Estimated by a model fitted to DFT

formula	theory	remark	work of interfacial separation [J/m^2]
Pm3̄m NbIr₃ (111)/P4mm PbTiO₃ (100)	ML-estimated r2SCAN+rVV10	this method failed a lab check: work of separation	2.02
Pm3̄m ZrRu (111)/Fm3̄m Co (111)	ML-estimated r2SCAN+rVV10	-	3.99
I4/mcm Mo5Si3(110) on Fm-3m Pb(110)	ML-estimated r2SCAN+rVV10	-	2.06
P63/mmc Co(0001) on Im-3m Na(100)	ML-estimated r2SCAN+rVV10	-	1.33
I4/mmm Rb₂CaH₄ (001)/Immm Rb₂PtS₂ (011)	ML-estimated r2SCAN+rVV10	-	0.26
P6₃/mmc Dy (101̄0)/Cmcm ZrSi₂ (021)	ML-estimated r2SCAN+rVV10	-	2.94
Fm3̄m Cu (110)/Cmcm FeAl₆ (001)	ML-estimated r2SCAN+rVV10	-	3.22
P3̄m1 CaZn₂As₂ (101̄1)/Pmc2₁ AlGaN₂ (010) [wurtzite (10-10)]	ML-estimated r2SCAN+rVV10	-	1.19